Estimated by a model fitted to DFT

m-zirconium dioxide, Cr_i–K_i complex / surrogate HSE06 / binding energy (positive if they attract) (Fermi level at the host's own trapped hole's level): -0.34 eV
cubic boron nitride, Y_B–Co_i complex / ML-HSE06 / binding energy (positive if they attract) (Fermi level at the valence band's top): 0.32 eV
cubic yttria [Ia-3], pair made of a P dopant on an Y site and vanadium at an interstitial site / ML-estimated HSE06 / binding energy (positive if they attract) (between neutral defects): 2.2 eV
quartz-type germania, Ag_Ge–Sc_Ge complex / ML-HSE06 / binding energy (positive if they attract) (Ag_Ge(-2) + Sc_Ge(-1) → Ag_Ge–Sc_Ge(-3)): -0.74 eV
low quartz (silicon dioxide), Cd_Si–N_O complex / ML-estimated HSE06 / binding energy (positive if they attract) (Cd_Si(-1) + N_O(0) → Cd_Si–N_O(-1)): 1.85 eV
β-silicon nitride, Be_Si–V_N complex / surrogate HSE06 / binding energy (positive if they attract) (Fermi level at mid-gap): 3.04 eV
2H-MoS2 [P63/mmc], Ca on Mo's site next to P on S's site / ML-predicted HSE06 / binding energy (positive if they attract) (Ca_Mo(0) + P_S(-1) + 2 h⁺ → Ca_Mo–P_S(+1)): 1.24 eV
ceria (CeO2) [Fm-3m], La on Ce's site next to Nb on Ce's site / ML-HSE06 / binding energy (positive if they attract) (La_Ce(0) + Nb_Ce(+1) → La_Ce–Nb_Ce(+1)): 0.52 eV
4H-silicon carbide [P63mc], O_Si–N_i complex / ML-predicted HSE06 / binding energy (positive if they attract) (O_Si(0) + N_i(-1) → O_Si–N_i(-1)): 2.53 eV
HfO2 [Pca21], Re on Hf's site next to Re on Hf's site / surrogate HSE06 / binding energy (positive if they attract) (between neutral defects): 0.41 eV
w-aluminum nitride, Fe_Al–Mn_Al complex / surrogate HSE06 / binding energy (positive if they attract) (Fe_Al(0) + Mn_Al(0) → Fe_Al–Mn_Al(0)): 0.23 eV
MgO [Fm-3m], vacancy of Mg next to interstitial Cu / ML-predicted HSE06 / binding energy (positive if they attract) (v_Mg(-2) + Cu_i(+1) → v_Mg–Cu_i(-1)): 2.42 eV
zinc-blende SiGe, pair made of an In dopant on a Si site and vanadium at an interstitial site, an ordered alloy / ML-estimated HSE06 / binding energy (positive if they attract) (between neutral defects): 1.42 eV
alpha-aluminum oxide [R-3c], S_O–O_i complex / surrogate HSE06 / binding energy (positive if they attract) (Fermi level at the valence band's top): 1.56 eV
zinc-blende ZnS [F-43m], Hf on Zn's site next to Mg on Zn's site / estimated HSE06 / binding energy (positive if they attract) (between neutral defects): 0.12 eV
wurtzite beryllia [P63mc], In_Be–Zr_Be complex / ML-predicted HSE06 / binding energy (positive if they attract) (Fermi level at the valence band's top): -1.37 eV
C [Fd-3m], Ag on C's site next to interstitial Mn / ML-HSE06 / binding energy (positive if they attract) (Fermi level at mid-gap): 4.92 eV
diamond cubic silicon, Cl_i–Cu_i complex / surrogate HSE06 / binding energy (positive if they attract) (Cl_i(0) + Cu_i(0) → Cl_i–Cu_i(0)): 0.88 eV
wurtzite zinc(II) oxide, Ga_Zn–Li_i complex / surrogate HSE06 / binding energy (positive if they attract) (Ga_Zn(+1) + Li_i(+1) → Ga_Zn–Li_i(+2)): -0.56 eV
zinc-blende cadmium telluride, Ti_Cd–Cl_i complex / ML-predicted HSE06 / binding energy (positive if they attract) (Ti_Cd(+2) + Cl_i(-1) → Ti_Cd–Cl_i(+1)): 0.83 eV
tetragonal SrTiO3 [I4/mcm], Hf on Ti's site next to a vacancy of Sr / estimated HSE06 / binding energy (positive if they attract) (between neutral defects): -0.04 eV
rhombohedral perovskite LAO, Hf_La–Ti_Al complex / ML-HSE06 / binding energy (positive if they attract) (Hf_La(+1) + Ti_Al(+1) → Hf_La–Ti_Al(+2)): 0.05 eV
zircon (ZrSiO4), Ba_Zr–Se_O complex / ML-predicted HSE06 / binding energy (positive if they attract) (Fermi level at the valence band's top): 1.5 eV
monoclinic HfZrO4 (HZO) [Pc], P_Zr–Ti_Zr complex, an ordered alloy / ML-predicted HSE06 / binding energy (positive if they attract) (P_Zr(+2) + Ti_Zr(0) → P_Zr–Ti_Zr(+2)): 0.38 eV
bixbyite indium(III) oxide, Cd_In–F_i complex / surrogate HSE06 / binding energy (positive if they attract) (Cd_In(+1) + F_i(0) → Cd_In–F_i(+1)): 0.29 eV
anatase titania, Ca_Ti–Mn_Ti complex / ML-predicted HSE06 / binding energy (positive if they attract) (Ca_Ti(-2) + Mn_Ti(+1) → Ca_Ti–Mn_Ti(-1)): 0.31 eV
zinc-blende gallium antimonide, Lu_Ga–Y_Ga complex / ML-HSE06 / binding energy (positive if they attract) (between neutral defects): -0.05 eV
zinc-blende GaAs [F-43m], K on Ga's site next to interstitial vanadium (V, which isn't a vacancy) / estimated HSE06 / binding energy (positive if they attract) (Fermi level at mid-gap): 1.19 eV
InGaZnO4 [P2/m], P on Zn's site next to Re on In's site, an ordered alloy / ML-estimated HSE06 / binding energy (positive if they attract) (P_Zn(+2) + Re_In(+1) → P_Zn–Re_In(+3)): -0.14 eV
CuAu-I ordered GaInAs2, Be_Ga–Re_In complex, an ordered alloy / ML-estimated HSE06 / binding energy (positive if they attract) (between neutral defects): 0.79 eV
zinc-blende boron arsenide, Sc_B–C_i complex / ML-predicted HSE06 / binding energy (positive if they attract) (Fermi level at the conduction band's bottom): 0.44 eV
tetragonal rutile stannic oxide, Li_Sn–K_i complex / ML-estimated HSE06 / binding energy (positive if they attract) (between neutral defects): 3.34 eV